ML-r2SCAN+rVV10 predicts that monoclinic C₁₂Ag₈PtN₂O₄ (#15) (remark: without LO-TO splitting) has a highest Γ-point phonon frequency of 2114 cm-1.
ML-r2SCAN+rVV10 gives a-Te₀.₆₇Bi₀.₃₃O₁.₈₃₅ (remark: a learned potential made the glass) a Young's modulus of 41.4 GPa.
ML-r2SCAN with HSE06 band edges gives a S dopant on an O site in trigonal AlSiO₃ (#162) (remark: further charges may be stable) a transition level ε(+1/0) measured from the VBM of 1.06 eV.
ML-r2SCAN meta-GGA predicts that amorphous Zn75W13Ge12 oxide (remark: a learned potential made the glass) has a static relative permittivity of 13.0.
ML-r2SCAN+rVV10 gives amorphous Bi67Ti14P12Al7 oxide (remark: a learned potential made the glass) a mass density ρ_m of 7.21 g cm⁻³.
ML-r2SCAN+U gives FeIr2O4 (Fd-3m) a predicted band gap E_g of 1.14 eV.
ML-r2SCAN meta-GGA predicts that orthorhombic Tl₂PbCu(NO₂)₆ (#69) (remark: without LO-TO splitting) has a highest Γ-point phonon frequency of 1415 cm-1.
ML-r2SCAN with HSE06's shift gives a-Ga₁₂S₅₇Te₃₁ (remark: a learned potential made the glass; this method failed a lab check) a predicted optical band gap E_g from the Tauc plot of 0.83 eV.
ML-r2SCAN meta-GGA gives the orthorhombic Ta₅Ni₂Cu₅(001) surface (#59) an E_vac − E_F of 4.64 eV.
ML-r2SCAN+rVV10 with HSE06 band edges predicts that the Rh₂O₃ (001)/SiC (110) [F4̄3m] heterojunction has a hole barrier from the film into the substrate of -0.18 eV.
ML-BEEF-vdW, on RPBE's structures gives the cubic SiCdS(111) surface (#216) a CO adsorption energy (BEEF-vdW) of -0.44 eV.
ML-r2SCAN meta-GGA gives cubic NiPt₇ (#225) an elastic shear modulus of 73 GPa.
ML-r2SCAN meta-GGA predicts that amorphous Al58Se33Si9 oxide (remark: a learned potential made the glass) has a static relative permittivity of 7.6.
ML-r2SCAN meta-GGA gives PtCuZn2 (P4/mmm) an elastic shear modulus of 51 GPa.
ML-r2SCAN+rVV10 with HSE06 band edges predicts that interstitial B in InBAs2 (I-42d) (in the growth that favours it most) (remark: further charges may be stable) has a formation energy (E_F = E_g/2) of 4.12 eV.
ML-r2SCAN meta-GGA predicts that the triclinic Pd₂Ag₅Pt₂(2̄11) surface (#2) has an E_vac − E_F of 4.85 eV.